Machine-learning estimates, not calculations

crystal & theory & remark & interfacial work of separation [J/m²] \\
\hline
ruthenium (10$\bar{1}$1) [P6$_{3}$/mmc] grown on barium aluminate (0001) [P6$_{3}$22] & ML-estimated r2SCAN+rVV10 & this method failed a lab check: work of separation & 1.62 \\
Cu$_{3}$Au (100) [Pm$\bar{3}$m] grown on indium bismuthide (001) [P4/nmm] & ML-estimated r2SCAN+rVV10 & - & 1.29 \\
palladium (111)/indium tantalate (010) (wolframite structure) interface & ML-estimated r2SCAN+rVV10 & this method failed a lab check: a work of adhesion's change between two substrates & 1.42 \\
triiron aluminide (110) [Fm$\bar{3}$m] grown on platinum(II) sulfide (101) [P4$_{2}$/mmc] & ML-estimated r2SCAN+rVV10 & this method failed a lab check: work of separation & 2.84 \\